Estimated by a model fitted to DFT

Calculations on the As_Ga-Cl_N associate in wurtzite gallium(III) nitride (P63mc) with ML-predicted HSE06 yield an association energy for As_Ga^{••} + Cl_N^{••} -> (As_Ga–Cl_N)^{••••} (positive = bound) of -2.02 eV.
With ML-predicted HSE06, we obtain for S on Si's site next to interstitial F in 3C-SiC (F-43m) an association energy for S_Si^{•} + F_i′ -> (S_Si–F_i)^{×} (positive = bound) of 1.07 eV.
With ML-estimated HSE06, we obtain for the Mo_Ga-Y_Ga associate in ZB gallium(III) arsenide an association energy for Mo_Ga′ + Y_Ga^{×} -> (Mo_Ga–Y_Ga)′ (positive = bound) of 0.1 eV.
With ML-predicted HSE06, we obtain for the Sr_Mo-H_i associate in 2H-molybdenum disulphide an association energy for Sr_Mo′ + H_i^{•} -> (Sr_Mo–H_i)^{×} (positive = bound) of 1.12 eV.